Surrogate-model predictions

## wurtzite GaN (P63mc), Zn on Ga's site next to interstitial vanadium (V, which isn't a vacancy)
ML-predicted hybrid DFT (HSE06) results
E$_{bind}$ for (Zn$_\text{Ga}$-vanadium$_\text{i}$)$^{2+}$ formed from Zn$_\text{Ga}^{1-}$ + vanadium$_\text{i}^{3+}$ (energy released on pairing): 2.1 eV